Estimated by a model fitted to DFT

Crystal  Method  Remark  Result
C2/m Al2O3(100) on P63/mmc InGaO3(11-20)  estimated r²SCAN+rVV10  -  work of separation (WoS) 1.23 J/m^2
HoRh(100) (Pm-3m) deposited on MgPd(110) (Pm-3m)  estimated r²SCAN+rVV10  -  work of separation (WoS) 2.96 J/m^2
Y5Si3(0001) (P63/mcm) deposited on Ta3AlC2(0001) (P63/mmc)  estimated r²SCAN+rVV10  -  work of separation (WoS) 3.81 J/m^2
P42/mnm CrO2(110) on Fm-3m YH2(111)  estimated r²SCAN+rVV10  -  work of separation (WoS) 3.37 J/m^2
Immm LiC(011) on I-42d AgAlSe2(101)  estimated r²SCAN+rVV10  -  work of separation (WoS) 0.56 J/m^2
Nb2B3(010) (Cmcm) deposited on CaTi2O4(010) (Cmcm)  estimated r²SCAN+rVV10  -  work of separation (WoS) 3.79 J/m^2
LaCuOS(102) (P4/nmm) deposited on AlGaAs2(100) (P-4m2) [zincblende (110)]  estimated r²SCAN+rVV10  -  work of separation (WoS) 1.11 J/m^2
NbAu2(11-20) (P6/mmm) deposited on Cd(0001) (P63/mmc)  estimated r²SCAN+rVV10  -  work of separation (WoS) 2.27 J/m^2
YCo5(11-21) (P6/mmm) deposited on Cr3Si(100) (Pm-3n)  estimated r²SCAN+rVV10  -  work of separation (WoS) 4.45 J/m^2
P-421c Pd4Se(001) on F-43m AlP(100)  estimated r²SCAN+rVV10  this method failed a lab check: work of separation  work of separation (WoS) 3.47 J/m^2
rock salt-structured TaN(110) with an Al3Sc(111) overlayer  estimated r²SCAN+rVV10  this method has passed no lab check, and failed one on pairs that react  interfacial cleavage energy 3.29 J/m^2
LiTl(110) (Pm-3m) deposited on CuInO2(01-12) (R-3m)  estimated r²SCAN+rVV10  this method failed a lab check: work of separation  work of separation (WoS) 1.2 J/m^2
Fm-3m Au(100) on Pnma AlO2H(100)  estimated r²SCAN+rVV10  this method failed a lab check: work of separation  work of separation (WoS) 0.38 J/m^2
Ba2PCl(0001) (R-3m) deposited on BaCu2S2(001) (Pnma)  estimated r²SCAN+rVV10  -  work of separation (WoS) 0.63 J/m^2
ZnSb(100) (Pbca) deposited on Sn2S3(101) (Pnma)  estimated r²SCAN+rVV10  -  work of separation (WoS) 0.21 J/m^2
P-3m1 Sb2Te(0001) on Cmcm HfGe2(001)  estimated r²SCAN+rVV10  -  work of separation (WoS) 0.74 J/m^2